Neural-network predictions (not simulated directly).

Compound & Symmetry & Case & Theory & Remark & Trap level Et − Ev (0/1-) [eV] \\
\hline
Ga2Nb2O12SbTl & Pc & Nb-site vacancy & ML-r2SCAN with HSE06 band edges & further charges may be stable & 1.74 \\